Estimated by a model fitted to DFT

monoclinic HfO2 (P21/c), N on O's site next to interstitial Fe by estimated HSE06 => complex binding energy (N_O′ + Fe_i^{••} -> (N_O–Fe_i)^{•}, energy released on pairing) 1.41 eV
theta-Al2O3, Si_O-Cu_i complex by ML-predicted HSE06 => complex binding energy (E_F at midgap, energy released on pairing) 1.12 eV
InP, ruthenium diffusing interstitially, +2 charge state by ML-predicted r2SCAN => migration barrier 1.38 eV
monoclinic ZrO2 (P21/c, monoclinic), Ca_Zr-Zr_i complex by estimated HSE06 => complex binding energy (Ca_Zr′′ + Zr_i^{•} -> (Ca_Zr–Zr_i)′, energy released on pairing) 0.89 eV